Machine-learning estimates for possibly hypothetical materials

Compound  Functional  Valence offset (film less substrate) [eV]
BaCu2O2(100)/Cu2O(111) interface  ML-r2SCAN+rVV10 with HSE06 band edges  -0.27
Ba4Sb2O(001)/BaF2(110) interface  ML-r2SCAN+rVV10 with HSE06 band edges  6.36
CdBr2(0001) [4H polytype]/LiRhO2(10-14) interface  ML-r2SCAN+rVV10 with HSE06 band edges  -2.53
Ta3N5(001)/CsPbCl3(100) interface  ML-r2SCAN+rVV10 with HSE06 band edges  -0.86